Machine-learning estimates, not calculations

ML-estimated r2SCAN+rVV10 gives a film of TiRu(110) on Ag2BaS2(0001) (remark: this method failed a lab check: work of separation) a work of separation of 1.7 J/m2.

ML-estimated r2SCAN+rVV10 predicts that a film of TmTl(110) on SrSe(100) (remark: this method failed a lab check: work of separation) has a work of separation of 0.8 J/m2.

ML-estimated r2SCAN+rVV10 predicts that a film of Cu3Al(001) on GaF3(01-12) (remark: this method failed a lab check: work of separation) has a work of separation of 0.6 J/m2.

ML-estimated r2SCAN+rVV10 predicts that Fm-3m YH2(111) on P6/mmm TiB2(0001) has a work of separation of 3.2 J/m2.

ML-estimated r2SCAN+rVV10 gives a film of HfW2(111) on ScAs(100) a work of separation of 3 J/m2.

ML-estimated r2SCAN+rVV10 predicts that a film of SiSe2(100) on InI(010) has a work of separation of 0.1 J/m2.

ML-estimated r2SCAN+rVV10 predicts that a film of Ti3InN(100) on NbAs(101) has a work of separation of 3.1 J/m2.

ML-estimated r2SCAN+rVV10 predicts that Fdd2 Y3Ge5(011) on P21/c Co2Al9(011) has a work of separation of 2.1 J/m2.